Estimated by a model fitted to DFT

HfW2(110)/TmTl(100) junction; estimated r²SCAN+rVV10; work of separation (WoS) 3.55 J/m2
Ta2C(01-11)/MgSiAs2(100) junction; estimated r²SCAN+rVV10 (remark: this method failed a lab check: work of separation); work of separation (WoS) 2.42 J/m2
Be(0001) bonded to B-type pentoxide-type Ta2O5(110); estimated r²SCAN+rVV10 (remark: this method failed a lab check: a work of adhesion's change between two substrates); interfacial cleavage energy 1.07 J/m2
Hf(10-10)/ScTe(10-13) junction; estimated r²SCAN+rVV10; work of separation (WoS) 2.26 J/m2
I4/mmm In(001) on I-42d ZnSnAs2(110); estimated r²SCAN+rVV10 (remark: this method failed a lab check: work of separation); work of separation (WoS) 0.83 J/m2
TaS2(0001)/VB2(10-11) junction; estimated r²SCAN+rVV10; work of separation (WoS) 0.98 J/m2
Sb(0001)/Cr2O3(0001) junction; estimated r²SCAN+rVV10 (remark: this method failed a lab check: work of separation); work of separation (WoS) 0.76 J/m2
Ce(111) on RuB2(210) (ruthenium diboride structure); estimated r²SCAN+rVV10 (remark: this method has passed no lab check, and failed one on pairs that react); interfacial cleavage energy 3.69 J/m2
YH2(111)/PbBr2(001) junction; estimated r²SCAN+rVV10 (remark: this method failed a lab check: work of separation); work of separation (WoS) 0.8 J/m2
Fm-3m Pt(111) on P4/mcc TaTe4(100); estimated r²SCAN+rVV10; work of separation (WoS) 1.62 J/m2
TaB(010)/Bi(0001) junction; estimated r²SCAN+rVV10; work of separation (WoS) 2.11 J/m2
Ga(010) on Y-ended YB2(11−21) (aluminium diboride structure); estimated r²SCAN+rVV10 (remark: this method has passed no lab check, and failed one on pairs that react); interfacial cleavage energy 2.22 J/m2
Mg(0001)/tetragonal HfO2(101) junction; estimated r²SCAN+rVV10 (remark: this method failed a lab check: work of separation); work of separation (WoS) 0.84 J/m2
TiN(100)/MgCl2(0001) junction; estimated r²SCAN+rVV10 (remark: this method failed a lab check: work of separation); work of separation (WoS) 0.4 J/m2
AuSn4(001)/InGaO3(10-10) junction; estimated r²SCAN+rVV10 (remark: this method failed a lab check: work of separation); work of separation (WoS) 0.85 J/m2
MgPd(111)/AuSn(10-10) junction; estimated r²SCAN+rVV10; work of separation (WoS) 2.28 J/m2
MoC(10-10)/RbAu(110) junction; estimated r²SCAN+rVV10 (remark: this method failed a lab check: work of separation); work of separation (WoS) 1.38 J/m2
PbF2(111)/CaSe(100) junction; estimated r²SCAN+rVV10; work of separation (WoS) 0.68 J/m2
C2/m Ta2Te3(20-1) on Fm-3m Rh2P(111); estimated r²SCAN+rVV10; work of separation (WoS) 1 J/m2
NiGe(001)/Nb3S4(11-20) junction; estimated r²SCAN+rVV10; work of separation (WoS) 1.46 J/m2
Tc(10-10)/PtF4(110) junction; estimated r²SCAN+rVV10 (remark: this method failed a lab check: work of separation); work of separation (WoS) 3.73 J/m2
MoSi2(101)/Fe(110) junction; estimated r²SCAN+rVV10; work of separation (WoS) 4.18 J/m2
BaPd(010)/Bi2Te3(0001) junction; estimated r²SCAN+rVV10 (remark: this method failed a lab check: work of separation); work of separation (WoS) 1.01 J/m2
SrTiO3(110)/Ge(110) junction; estimated r²SCAN+rVV10; work of separation (WoS) 1.27 J/m2